A fitted model's guesses for possibly hypothetical materials.

Q: What does ML-r²SCAN+rVV10 give for the cubic LaRh2 (111)/cubic SrTiO3 (110) interface (remark: this method failed a lab check)?
A: The ideal work of separation (W_sep) is 1.78 J/m².

Q: What does ML-r²SCAN+rVV10 give for the cubic TiN (100)/orthorhombic CaTiO3 (010) interface (remark: this method failed a lab check)?
A: The ideal work of separation (W_sep) is 2.28 J/m².

Task: estimate the ML-r²SCAN+rVV10 result for the A15 Nb3Au (111)/tetragonal PbTiO3 (210) interface (remark: this method failed a lab check).
Answer: ideal work of separation (W_sep) 2.84 J/m²

Task: estimate the ML-r²SCAN+rVV10 result for the α-W (110)/hexagonal AlN (10-10) interface (remark: this method failed a lab check).
Answer: ideal work of separation (W_sep) 2.87 J/m²